{"compound": "NaCe(SO4)2·H2O", "space_group": "#145", "method": "ML-PBEsol+U", "high-frequency dielectric constant": 2.82}
{"compound": "Li10Bi10O19", "space_group": "#148", "method": "ML-DFT-r2SCAN", "high-frequency dielectric constant ε_∞ (r2SCAN)": 5.23}
{"compound": "SnV4O12", "space_group": "C2", "method": "ML-DFT-r2SCAN", "high-frequency dielectric constant": 3.78}
{"compound": "Sr6ZrO8", "space_group": "#225", "method": "ML-DFT-HSE06", "high-frequency dielectric constant": 3.22}